| Formula | Symmetry | Theory | Result |
|---|---|---|---|
| Mn16Ag5Sn4Pd15 intermetallic | C2/m | ML-r²SCAN | rigidity modulus 43.0 GPa |
| Au6ZnGa2 intermetallic | C2/m | ML-GGA-PBEsol | E_f -0.13 eV per atom |